Surrogate-model predictions

At the ML-hybrid DFT (HSE06) level, the N_{P}–As_{In} center in InP (remark: shallow levels aren't counted) shows a transition level ε(+1/0) measured from the VBM of 0.57 eV.